Output of a DFT surrogate for real and hypothetical materials (not first-principles results):

formula, symmetry, theory, second-order elastic constant C13 [GPa]
Pr7La3, "C2/m, No. 12", ML-DFT (r2SCAN), 12
Co2ZrGe2, "I4/mmm, No. 139", ML-DFT (r2SCAN), 114
MnAs2F12, "P-1, No. 2", ML-r2SCAN+U+rVV10, 14
Ir6WTi, "P-6m2, No. 187", ML-DFT (r2SCAN), 190
ZnPtBaAs2, "I4mm, No. 107", ML-DFT (r2SCAN), 54
Au2ScLuY2La2, "Amm2, No. 38", ML-DFT (r2SCAN), 40
ZrHfAsC, "P-6m2, No. 187", ML-DFT (r2SCAN), 121
RbAsF4, P21, ML-DFT (r2SCAN), 11
Be6MgC2N2, "P-4m2, No. 115", ML-DFT (r2SCAN), 70
PbLa6Se2S3, "C2/m, No. 12", ML-r2SCAN+rVV10, 54
RbAlSi2Pd3O12, C2/c, ML-DFT (r2SCAN), 40
WSnSe2, "R-3m, No. 166", ML-DFT (r2SCAN), 32